Surrogate-model predictions

compound; symmetry; system; theory; remark; result
monoclinic gallium oxide; -; Nb_Ga–Fe_Ga pair; ML-hybrid DFT (HSE06); shallow levels aren't counted; ε(0/−) − E_v 4.01 eV
o-hafnium oxide; Pca21, no. 29; Ta_Hf–As_Hf pair; surrogate hybrid DFT (HSE06); shallow levels aren't counted; ε(2+/0) − E_v 3.25 eV
alpha-Al2O3; R-3c; C on O's site next to interstitial Be; ML-estimated hybrid DFT (HSE06); shallow levels aren't counted; ε(2+/+) − E_v 2.2 eV
4H-silicon carbide; P63mc, no. 186; S_C–Nb_C pair; estimated hybrid DFT (HSE06); shallow levels aren't counted; ε(+/0) − E_v 2.87 eV
2H-MoS2; P63/mmc; interstitial Mn next to interstitial vanadium (V, which isn't a vacancy); estimated hybrid DFT (HSE06); shallow levels aren't counted; ε(+/0) − E_v 1.07 eV